Estimates for ideal, clean interfaces

Pa-3 PdSb2(100) grown on Fm-3m CoSi2(111)
functional: surrogate r²SCAN+rVV10
work of separation: 1.5 J/m²

Im-3m Ta(100) grown on R-3c Al6Ge5(11-20)
functional: surrogate r²SCAN+rVV10
remark: this method failed a lab check: work of separation
work of separation: 3.9 J/m²

Fm-3m CoSi2(110) grown on P21/c Ca3WO6(001)
functional: surrogate r²SCAN+rVV10
remark: this method failed a lab check: work of separation
work of separation: 1.5 J/m²

Cd(0001) on NaF(110) (rock salt structure)
functional: surrogate r²SCAN+rVV10
remark: this method failed a lab check: a work of adhesion's change between two substrates
work of separation: 0.5 J/m²

Fm-3m ZrN(100) grown on P42/nmc ZrO2(001)
functional: surrogate r²SCAN+rVV10
remark: this method failed a lab check: work of separation
work of separation: 2 J/m²

Pm-3m FeRh(100) grown on P3121 Te(10-10)
functional: surrogate r²SCAN+rVV10
remark: this method failed a lab check: work of separation
work of separation: 2.6 J/m²

I4/mmm TiH2(112) grown on P4/mmm NbRu(101)
functional: surrogate r²SCAN+rVV10
work of separation: 4 J/m²

P-421c Pd4Se(001) grown on Fm-3m Pd(110)
functional: surrogate r²SCAN+rVV10
work of separation: 3.4 J/m²

Pnma CaSnO3(100) grown on Fd-3m MgSc2S4(110)
functional: surrogate r²SCAN+rVV10
work of separation: 1.1 J/m²

Pm-3m LaPb3(111) grown on Fm-3m Cu(111)
functional: surrogate r²SCAN+rVV10
work of separation: 2 J/m²

R-3m Bi4Se3(0001) grown on Pm-3m YAg(110)
functional: surrogate r²SCAN+rVV10
work of separation: 2.2 J/m²

I4/mmm In(110) grown on Pm-3m HoRh(110)
functional: surrogate r²SCAN+rVV10
work of separation: 2.1 J/m²

P-6m2 TaN(10-11) grown on P-3m1 Ta2C(01-11)
functional: surrogate r²SCAN+rVV10
work of separation: 4 J/m²

Pm-3m NbIr3(100) on I4/m Zr5Te4(110)
functional: surrogate r²SCAN+rVV10
work of separation: 2.8 J/m²

Pm-3m YAg(100) on Pm-3m PdCu3(110)
functional: surrogate r²SCAN+rVV10
work of separation: 4.1 J/m²

Cmcm ZrSi2(021) grown on Fm-3m Co2FeAl(110)
functional: surrogate r²SCAN+rVV10
work of separation: 3.3 J/m²

P63mc ZnO(11-20) grown on Pnma LaGaO3(100)
functional: surrogate r²SCAN+rVV10
work of separation: 1.4 J/m²

Imm2 Cu2GeTe3(101) grown on Fm-3m Pb(111)
functional: surrogate r²SCAN+rVV10
work of separation: 0.9 J/m²

Cmcm NiB(010) grown on I41/amd Mo2N(101)
functional: surrogate r²SCAN+rVV10
work of separation: 3.9 J/m²

Fm-3m TaN(100) grown on P4/mmm NbIr(101)
functional: surrogate r²SCAN+rVV10
work of separation: 3.4 J/m²

P-3m1 Zr5Te6(11-20) grown on I-42d CuAlTe2(110)
functional: surrogate r²SCAN+rVV10
remark: this method failed a lab check: work of separation
work of separation: 0.8 J/m²

P63/mmc La(0001) grown on Pm-3m ZrIr3(111)
functional: surrogate r²SCAN+rVV10
work of separation: 3.7 J/m²

Pm-3m FeRh(110) on I-43d Bi4Ge3O12(110)
functional: surrogate r²SCAN+rVV10
remark: this method failed a lab check: work of separation
work of separation: 1.6 J/m²

Cmcm LaRh(111) grown on Pm-3m Ti3AlN(110)
functional: surrogate r²SCAN+rVV10
work of separation: 3.2 J/m²